Surrogate-model predictions

| Crystal | Space group | System | Theory | Result |
|---|---|---|---|---|
| ceria (CeO2) | Fm-3m | Ag_Ce substitutional defect and Sc on the Ce sublattice side by side | ML-predicted HSE06 | binding energy for Ag_Ce(0) + Sc_Ce(+1) → Ag_Ce–Sc_Ce(+1) 1.03 eV |
| wurtzite GaN | P63mc | first-neighbour pair formed by a single N vacancy and Hf occupying one Ga site | ML-estimated HSE06 | neutral-state association energy 1.17 eV |
| rutile SnO2 | - | Y on the Sn site next to a Zn atom occupying a Sn site | surrogate HSE06 | equilibrium binding energy at mid-gap 0.26 eV |
| β-Ga2O3 | - | first-neighbour pair formed by Y occupying one Ga site and C substituting for O | surrogate HSE06 | association energy for C_O(+1) + Y_Ga(0) → C_O–Y_Ga(+1) 0.14 eV |
| wurtzite AlN | P63mc | substitutional calcium on the aluminum sublattice paired with a phosphorus atom occupying a nitrogen site | ML-estimated HSE06 | energy released by the reaction Ca_Al(-1) + P_N(0) → Ca_Al–P_N(-1) -0.34 eV |
| ferroelectric orthorhombic HfO2 | - | P substituting for O next to Ta replacing a Hf atom | surrogate HSE06 | neutral complex dissociation energy 2.96 eV |
| hexagonal La2O3 | - | Zn on La's site next to interstitial O | estimated HSE06 | binding energy for Zn_La(-1) + O_i(+2) → Zn_La–O_i(+1) 0.85 eV |
| diamond cubic Si | Fd-3m | Be_i-Fe_i complex | ML-predicted HSE06 | binding energy for E_F pinned at mid-gap 0.75 eV |
| zinc-blende GaSb | - | F_Sb-Zr_Ga complex | surrogate HSE06 | neutral binding energy 1.12 eV |
| zinc-blende GaAs | - | Li on Ga's site next to Si on Ga's site | ML-HSE06 | binding energy evaluated at the conduction band's bottom 0.63 eV |
| α-Al2O3 | - | complex of a Cu interstitial and interstitial N | estimated HSE06 | binding energy (positive if they attract) (Cu_i(+1) + N_i(-1) → Cu_i–N_i(0)) 1.1 eV |
| hafnon (HfSiO4) | - | phosphorus in place of one oxygen atom paired with scandium substituting for hafnium | surrogate HSE06 | association energy for P_O(0) + Sc_Hf(-1) → P_O–Sc_Hf(-1) 0.19 eV |
| zinc-blende ZnS | - | Ba_Zn-Si_Zn pair | ML-predicted HSE06 | binding energy (attraction positive) for Ba_Zn(0) + Si_Zn(0) → Ba_Zn–Si_Zn(0) 0.47 eV |
| rutile GeO2 | - | substitutional Al on the Ge sublattice paired with Lu on the Ge site | ML-HSE06 | energy released by the reaction Al_Ge(0) + Lu_Ge(+1) → Al_Ge–Lu_Ge(+1) 0.84 eV |
| germanium | - | V_Ge-N_i pair | ML-predicted HSE06 | energy lowering upon pairing, v_Ge(-1) + N_i(+1) → v_Ge–N_i(0) 2.21 eV |
| anatase TiO2 | I41/amd | N on the O sublattice adjacent to substitutional B on the Ti site | surrogate HSE06 | binding energy (Fermi level at the conduction band's bottom) 0.19 eV |
| zinc-blende SiGe | - | V_Ge-Be_i complex, an ordered alloy | ML-predicted HSE06 | binding energy (attraction positive) for v_Ge(-1) + Be_i(0) → v_Ge–Be_i(-1) 2.37 eV |
| bixbyite In2O3 | - | Mo on the In sublattice adjacent to the Al_In substitutional defect | ML-HSE06 | binding energy (attraction positive) for Al_In(0) + Mo_In(+1) → Al_In–Mo_In(+1) 0.01 eV |
| C | Fd-3m | N on C's site next to interstitial O | surrogate HSE06 | binding energy (positive if they attract) (N_C(+1) + O_i(0) → N_C–O_i(+1)) 1.26 eV |
| InGaZnO4 | P2/m | nearest-neighbour pair of substitutional Si on the Zn site and Be occupying one In site, an ordered alloy | estimated HSE06 | charge-conserving binding energy for Be_In(-1) + Si_Zn(+2) → Be_In–Si_Zn(+1) 0.77 eV |
| cubic Y2O3 | - | In_Y-Sn_Y pair | ML-estimated HSE06 | neutral binding energy 0.15 eV |
| orthorhombic Si2N2O | - | interstitial Fe next to interstitial Ni | surrogate HSE06 | neutral binding energy 0.65 eV |
| periclase (MgO) | - | I_O substitution next to a V_Mg vacancy | ML-HSE06 | equilibrium binding energy at the conduction band's bottom 2.12 eV |
| In0.5Ga0.5As, with In and Ga in alternate (001) planes (the real alloy is mostly random) | - | C on In's site next to Hf on In's site | estimated HSE06 | binding energy of the neutral pair -0.08 eV |